Hf5Ti2N8 (space group Immm) by ML-r2SCAN => shear modulus 172 GPa
tetragonal barium samarium nickel oxide BaSm$_2$NiO$_5$ (space group P4/mbm, No. 127) by ML-r2SCAN => shear modulus 72 GPa
orthorhombic intermetallic Y$_6$CuNi$_8$Rh$_5$ (space group Cmmm, No. 65) by ML-r2SCAN => shear modulus 54 GPa
orthorhombic barium aluminum magnesium oxide Ba$_2$AlMg$_3$O$_7$ (space group Pmmm, No. 47) by ML-r2SCAN => shear modulus 64 GPa